ML-r2SCAN+rVV10 predicts that WMo3Se4S4 (P-6m2) has a hole mass of 0.94 m_e.

ML-r2SCAN+rVV10 predicts that I1 P1 Ra2 (R-3m) has a hole mass of 5.3 m_e.

ML-DFT (r2SCAN) gives K3 O6 Sb1 Sr2 (C2/m) a hole mass of 5.0 m_e.

ML-DFT (r2SCAN) predicts that C2 F2 La1 N4 Y1 (Cmcm) has a hole mass of 1.21 m_e.

ML-r2SCAN+rVV10 gives S4 Sr1 Y2 (Pnma) a hole mass of 0.96 m_e.

ML-DFT (r2SCAN) predicts that CsKLu2C4O12 (P1) has a hole mass of 8.0 m_e.

ML-DFT (r2SCAN) gives KNaTlGaF6 (P42/mmc) a hole mass of 2.77 m_e.

ML-r2SCAN+rVV10 gives Ga1 Na3 S3 (C2/c) a hole mass of 2.21 m_e.

ML-r2SCAN+rVV10 gives Ba7ZrCu2Sb2Te7 (P-4) a hole mass of 1.90 m_e.

ML-r2SCAN+U gives Li2 Mn1 Ni5 O8 (Cmcm) a hole mass of 2.03 m_e.

ML-r2SCAN+rVV10 gives H11 N1 O3 Si6 (P21) a hole mass of 3.7 m_e.

ML-DFT (r2SCAN) gives Cu4Pd6WO19 (Pmn21) a hole mass of 5.6 m_e.